Properties predicted by machine learning for materials that may not exist (not calculations):

ML-r²SCAN run on AuMg₅S₆ [C2/m] finished: ε_2^inter(5 eV) = 5.66
ML-HSE run on Na₃Ba₃SiAs₂ [P6̄2m] finished: estimated minimum vertical gap between the valence and conduction bands = 0.71 eV
ML-r²SCAN run on rubidium strontium fluoride (RbSrF₃) [P4/mbm] finished: in-plane electron effective mass m*_ab = 0.53 m0
ML-r²SCAN run on VFeAu₂ [P2/c] finished: ε′(633 nm) = -1.6